README: all listed values are machine-learned estimates of what the stated method would give and should not be cited as calculations or measurements. Some random noise has been added.

System: a complex of the Pd interstitial and F substituting for As in zinc blende GaAs; functional: ML-predicted HSE06; Eb (neutral pair from neutral constituents, isolated defects minus complex): 2.1 eV.
What does ML-predicted HSE06 give for the binding energy of the added interstitial of the complex formed when the N_i defect joins a monovacancy with two Sn substituted in its first shell in Si (remark: all defects neutral)? about 3.4 eV.
Within ML-predicted r2SCAN+rVV10, the relaxed work of separation for anti-CdI2-type Ta2C(01-12) coated with Pd(111), with 9.9 atoms/nm² of carbon at the boundary (remark: this method has passed no lab check, and failed one on pairs that react) comes to 3.2 J m-2.
In the case of the Ga_Si substitutional defect at the interface of Rh2Ge on Si(100) (remark: an idealized interface), the interface segregation energy from ML-predicted r2SCAN is -1.1 eV.
ML-predicted HSE06 puts the trap binding energy (last interstitial only, all species neutral, positive if trapped) for a dopant-vacancy complex of composition Ga3V in α-Ge after capturing manganese at an interstitial site at 2.50 eV.
Our ML-predicted r2SCAN estimate of the segregation energy (final minus initial energy as the dopant leaves the semiconductor interior for the best interface site) for ruthenium at an interstitial site at the junction of Ta (bcc) and Si(100) (remark: an idealized interface) is -2.8 eV.
Going by ML-predicted r2SCAN, the interface segregation energy (referenced to the dopant inside the semiconductor, negative if the best interface site attracts it) for tellurium occupying one Ge site where Pd5B2 meets Ge(100) (remark: an idealized interface) should be -2.4 eV.
The value we adopt for the ML-predicted HSE06 binding energy of the complex (neutral defects, energy cost of separating the pair) of bismuth incorporated on the fluorine sublattice neighboring phosphorus incorporated on the fluorine sublattice in fluorite calcium fluoride is 3.2 eV.
